# Properties predicted by machine learning for known or invented materials

[ML-r2SCAN+U] ZnTiAl2O6 (space group No. 120): hole effective mass mp* = 2.69 m_e
[ML-r²SCAN] Hf8FeBIr2Au3 (space group No. 146): estimated band gap = 0.00 eV
[ML-r2SCAN+rVV10 with HSE06 band edges] film of Mo (110) on LiAlO2 (100): φBn = 2.17 eV
[ML-r²SCAN] amorphous Si16.6Al12Sr10.1O61.3 (remark: a learned potential made the glass): estimated electronic band gap taking tail states into account = 4.33 eV